Q: What does ML-r²SCAN give for the HfB (210) surface (Pm3̄m, no. 221)?
A: The surface formation energy is 2.40 J/m2.

Q: What does ML-r2SCAN+rVV10 give for the (01-18) surface of Tm2Te2Se (R-3m)?
A: The surface formation energy is 0.52 J/m2.

Q: What does ML-r2SCAN+rVV10 give for the Mo₃Ga₂S₉ (112̄1) surface (P6̄2m, no. 189)?
A: The surface formation energy is 0.96 J/m2.

Q: What does ML-r2SCAN+rVV10 give for the (302) surface of Mg3V2Bi2Te3Se5 (P213)?
A: The surface formation energy is 0.56 J/m2.